| Formula | Symmetry | Method | Result |
|---|---|---|---|
| trigonal Ca3Mg2Cu2N4 | P-3m1 | ML-r2SCAN | vib. free energy (50 K) 57 meV/atom |
| orthorhombic Lu2Ta4SnC3 | Fmmm | ML-rev-vdW-DF2 | cell volume per atom 16 Å3/atom |